Please note that all values here are machine-learned estimates of the indicated method's results, not actual calculations or measurements. Some random noise has been added.

For substitutional nitrogen at the interface between ScRu and Si(111) (remark: an idealized interface), we find the surrogate r2SCAN segregation energy per atom (most stable interface position minus a position inside the semiconductor) to be about -2.99 eV.
We report the surrogate HSE06 complex binding energy for neutral defects (positive means attraction) for a pair made of Ga replacing Ge and a vanadium interstitial defect in zinc-blende SiGe (F-43m, long-range-ordered alloy) as 1.3 eV.
For bismuth occupying one Si site at an interface site in the Re (hcp)/SiGe(100) stack (remark: an idealized interface), we find the surrogate r2SCAN segregation energy (energy change on moving the dopant from inside the semiconductor to its most stable interface site) to be -1.22 eV.
Within surrogate r2SCAN, the best-site segregation energy (interface minus semiconductor interior) for nitrogen at a site normally held by Si where a-HfSiO4 meets Si(100) (remark: an idealized interface; a learned potential made the glass) comes to about -1.8 eV.
Q: What is the surrogate r2SCAN relaxed separation energy per unit area for Y(0001) on Mo-ended Mo2B(001) with chlorine at 5.4 atoms per nm² between them (remark: not checked against measurements)? A: 0.6 J/m².
Surrogate HSE06 | a substitutional W impurity at the Cu site adjacent to interstitial Al in cuprite copper(I) oxide | association energy (neutral pair from neutral constituents, isolated defects minus complex) | about 2.35 eV
With exchange and correlation described by surrogate HSE06, the neutral-state binding energy for one silver atom adsorbed on the sheet next to the sodium adatom in ML MoTe2 is about 1.17 eV.
Entry for Pd(111) deposited over boron at 0.73 monolayer coverage on Mo2C(111) (remark: not checked against measurements): surrogate r2SCAN relaxed interfacial work of separation = 3.0 J/m².
According to surrogate r2SCAN, the segregation energy (minimum dopant energy over interface sites minus its energy within the semiconductor) for aluminum at a site normally held by Si at the interface between WB and Si(100) (remark: an idealized interface) equals -1.7 eV.
Next is one copper atom in an interstitial position added to a monovacancy with four Ga substituted in its first shell in α-Ge, where surrogate HSE06 puts the trapping energy (energy released when the neutral cluster binds one more neutral interstitial) at 2.75 eV.
Surrogate r2SCAN | Zr6FeAl2 on Si(100) with the Ru_i defect at the interface (remark: an idealized interface) | best-site segregation energy (interface minus semiconductor interior) | -2.7 eV
Estimated association energy (energy cost of separating the pair) for neutral defects for the (Ta(Si)–La(Si)) defect complex in diamond cubic elemental silicon (surrogate HSE06): about 3.8 eV.
The short answer is that the surrogate HSE06 binding energy (positive if they attract) (between neutral defects) for a C_O-Taᵢ pair in monoclinic ZrO₂ (P2₁/c) is about 5.8 eV.
For substitutional selenium on the phosphorus site paired with substitutional tantalum on the indium site (Se_P–Ta_In) in indium phosphide, the complex binding energy (positive if bound) for neutral defects at the surrogate HSE06 level of theory is 0.5 eV.
The surrogate HSE06 data give the complex binding energy for neutral pair from neutral constituents (positive = bound) for a Ta-for-Ge substitution adjacent to a Ni-for-Ge substitution (TaGe–NiGe) in zinc-blende SiGe (compositionally ordered alloy) as 1.6 eV.
